All values below are estimates from a machine-learned model of what the named method would give, not calculations or measurements. Some random noise has been added.

In this work, the association energy (energy released on pairing, with all species neutral) for ZrO2 (P21/c) with a single Ta atom replacing Zr sitting right next to Pd at a site normally held by Zr at the ML-predicted HSE06 level is about 4.0 eV.
Checked the ML-predicted HSE06 association energy (energy released on pairing, with all species neutral) for the first-neighbour pair formed by Cd substituting for Ga and a single Co interstitial in zinc-blende GaAs and got 1.6 eV.
For Bi substituting for As paired with Cd on the B sublattice at nearest-neighbour distance in BAs, the pairing energy (isolated neutral defects minus neutral pair, positive if bound) at the ML-predicted HSE06 level of theory is about 0.1 eV.
Estimated binding energy (neutral pair relative to its separate neutral parts, positive if bound) for the nearest-neighbour configuration of the Sc_i defect and a single Ga vacancy in wurtzite GaN (ML-predicted HSE06): 9.8 eV.
Our ML-predicted HSE06 estimate of the pairwise binding energy for the Te_Se substitutional defect in the first coordination shell of a single vanadium adatom in monolayer MoSe2 (remark: all defects neutral) is about 0.16 eV.
The ML-predicted HSE06 result for the neutral binding energy (referenced to the two isolated neutral defects, positive if pairing is favoured) of the La-on-Al substitution paired with the Sb-on-As substitution at nearest-neighbour distance in zinc-blende AlAs is 0.5 eV.
ML-predicted HSE06 predicts the binding energy (energy released when two neutral defects form a neutral pair) for a complex of interstitial Zr and Cd substituting for Hf at nearest-neighbour separation in HfO2 (Pca21) to be 6.95 eV.
[ML-predicted HSE06] The complex binding energy (sum of the two neutral formation energies minus that of the neutral pair) for the Ti_B substitutional defect as a nearest neighbour of H at a site normally held by N in bulk hexagonal BN is 5.7 eV.
Within the ML-predicted HSE06 approximation, the pairing energy (isolated neutral defects minus neutral pair, positive if bound) for a single Bi atom replacing Ca as a nearest neighbour of the Ni_Ca substitutional defect in CaF2 takes the value about 1.25 eV.
Modelling the W_C substitutional defect and Br on the C sublattice side by side in diamond (remark: all defects neutral) with ML-predicted HSE06, one finds that the defect-defect binding energy is about 4.8 eV.
In ML-predicted HSE06, the neutral complex binding energy associated with one Sb atom in place of a host C atom next to Al at an interstitial site in 3C-SiC is about 0.0 eV.
The neutral-state binding energy that ML-predicted HSE06 assigns to S occupying one O site next to the F interstitial in anatase TiO2 is 0.55 eV.
As for Li on the Al sublattice adjacent to the V_O defect in rhombohedral LaAlO3, the association energy (energy released on pairing, with all species neutral) with ML-predicted HSE06 comes out at 5.8 eV.
As for the first-neighbour pair formed by the Ni_i defect and Cr substituting for In in In2O3 (Ia-3) (remark: all defects neutral), the pair binding energy with ML-predicted HSE06 comes out at 1.1 eV.
For the association energy (energy released on pairing, with all species neutral) of the nearest-neighbour configuration of one Al atom in an interstitial position and Cr on the Ga sublattice in InGaAs2 (P-4m2), ML-predicted HSE06 yields 0.8 eV.
The table lists the ML-predicted HSE06 neutral complex binding energy for the 1NN complex of Br at a site normally held by As with the Ta-on-Al substitution in zinc-blende AlAs as about 0.1 eV.
